Estimates for ideal, clean interfaces

| Formula | Theory | Work of separation [J/m^2] |
|---|---|---|
| Fm-3m Ag(100) on Cmcm Nb2B3(010) | estimated r2SCAN+rVV10 | 2.7 |
| P6₃/mmc Cr₂AlC(101̄0)/Fm3̄m Ag(100) | estimated r2SCAN+rVV10 | 1.6 |